Surrogate-model predictions

ML-estimated r2SCAN+rVV10 run on ScAlN2(010) [wurtzite (10-10)] on a Ca4As2O(001) substrate finished: work of separation W_sep = 1.18 J m-2
ML-estimated r2SCAN+rVV10 run on In(101)/MnP-structured PtSi(111) (remark: this method has passed no lab check, and failed one on pairs that react) finished: work of separation W_sep = 1.74 J m-2
ML-estimated r2SCAN+rVV10 run on NdMg2(100) on an YCuS2(100) substrate (remark: this method failed a lab check: work of separation) finished: work of separation W_sep = 1.52 J m-2
ML-estimated r2SCAN+rVV10 run on Fd-3m TiW(100) [bcc (100)] on F-43m CdSe(100) (remark: this method failed a lab check: work of separation) finished: work of separation W_sep = 2.52 J m-2
ML-estimated r2SCAN+rVV10 run on AgGaTe2(110) on a TiO2(100) (P4_2/mnm) substrate finished: work of separation W_sep = 0.48 J m-2
ML-estimated r2SCAN+rVV10 run on Sr3GeO(100) on an YAlO3(100) substrate finished: work of separation W_sep = 1.16 J m-2
ML-estimated r2SCAN+rVV10 run on P4/mmm TiAl(001) on Fm-3m HfO2(110) (remark: this method failed a lab check: work of separation) finished: work of separation W_sep = 2.63 J m-2
ML-estimated r2SCAN+rVV10 run on Pm-3m YbPd(111) on P63/mcm Hf5Al3N(0001) finished: work of separation W_sep = 3.88 J m-2
ML-estimated r2SCAN+rVV10 run on tetragonal MoO2(001) on a cubic ZnS(100) substrate (remark: this method failed a lab check: work of separation) finished: work of separation W_sep = 1.08 J m-2
ML-estimated r2SCAN+rVV10 run on CaIn2P2(0001) on a TaVO5(010) substrate finished: work of separation W_sep = 1.18 J m-2
ML-estimated r2SCAN+rVV10 run on SnSe2(0001) on a BaCu2O2(100) substrate finished: work of separation W_sep = 0.69 J m-2
ML-estimated r2SCAN+rVV10 run on Ca(111)/Al2O3(0001) (corundum type) (remark: this method failed a lab check: a work of adhesion's change between two substrates) finished: work of separation W_sep = 1.65 J m-2
ML-estimated r2SCAN+rVV10 run on PdGe(111) on a body-centered cubic W(110) substrate finished: work of separation W_sep = 3.72 J m-2
ML-estimated r2SCAN+rVV10 run on LaNi2(111) on a TaRuSb(100) substrate (remark: this method failed a lab check: work of separation) finished: work of separation W_sep = 2.25 J m-2
ML-estimated r2SCAN+rVV10 run on Pnma Pd3B(110) on P63/mmc Hf2S(10-12) finished: work of separation W_sep = 3.96 J m-2
ML-estimated r2SCAN+rVV10 run on Li(110)/In2O3(110) (bixbyite type) (remark: this method failed a lab check: a work of adhesion's change between two substrates) finished: work of separation W_sep = 2.66 J m-2
ML-estimated r2SCAN+rVV10 run on Ir3Ge7(110) on a RbIO3(11-20) substrate (remark: this method failed a lab check: work of separation) finished: work of separation W_sep = 0.9 J m-2
ML-estimated r2SCAN+rVV10 run on YMg(110) on an Ag2ZnSnS4(001) substrate (remark: this method failed a lab check: work of separation) finished: work of separation W_sep = 2.17 J m-2
ML-estimated r2SCAN+rVV10 run on Fm-3m ZrC(100) on Pnma TlF3(010) (remark: this method failed a lab check: work of separation) finished: work of separation W_sep = 2.9 J m-2
ML-estimated r2SCAN+rVV10 run on NdAlO3(10-14) on a Sr3BiN(110) substrate finished: work of separation W_sep = 0.92 J m-2
ML-estimated r2SCAN+rVV10 run on TaP(103) on a Nb3Au(110) substrate finished: work of separation W_sep = 4.07 J m-2
ML-estimated r2SCAN+rVV10 run on TaRu(111) on a ThOTe(001) substrate (remark: this method failed a lab check: work of separation) finished: work of separation W_sep = 1.66 J m-2
ML-estimated r2SCAN+rVV10 run on AgMg(110)/FeB-structured TiSi(110) (remark: this method has passed no lab check, and failed one on pairs that react) finished: work of separation W_sep = 1.86 J m-2
ML-estimated r2SCAN+rVV10 run on I41md NbP(001) on Pm-3m SmRh(111) finished: work of separation W_sep = 3.6 J m-2
ML-estimated r2SCAN+rVV10 run on LiGa(110) on a TiN(100) substrate finished: work of separation W_sep = 1.11 J m-2
ML-estimated r2SCAN+rVV10 run on P-3m1 TiTe2(0001) on P63/mmc TlInS2(0001) (remark: this method failed a lab check: work of separation) finished: work of separation W_sep = 0.28 J m-2
ML-estimated r2SCAN+rVV10 run on Cmcm BaPd(010) on Fm-3m KCl(100) (remark: this method failed a lab check: work of separation) finished: work of separation W_sep = 0.47 J m-2
ML-estimated r2SCAN+rVV10 run on CoAl(110) on a MnPt(001) substrate finished: work of separation W_sep = 4.14 J m-2
ML-estimated r2SCAN+rVV10 run on Ta2N(10-10) on a BaCl2(001) substrate (remark: this method failed a lab check: work of separation) finished: work of separation W_sep = 0.84 J m-2
ML-estimated r2SCAN+rVV10 run on Cu3Sn(001) on a tetragonal GeO2(101) substrate (remark: this method failed a lab check: work of separation) finished: work of separation W_sep = 0.82 J m-2
ML-estimated r2SCAN+rVV10 run on hexagonal C(0001) on a V(100) substrate finished: work of separation W_sep = 2 J m-2
ML-estimated r2SCAN+rVV10 run on 4H SiC(0001)A on a ScCl3(0001) substrate finished: work of separation W_sep = 0.29 J m-2